{"formula": "YCu₄Si₂(111) slab", "sg": "No. 65", "xc": "ML-LDA", "surface energy [J/m²]": 1.7}
{"formula": "I4̄2m Cu₂CdGeTe₄(001) with a Fd3̄m TiW(100) [bcc (100)] overlayer", "xc": "ML-r2SCAN+rVV10", "remark": "this method failed a lab check", "work of separation [J/m²]": 2.7}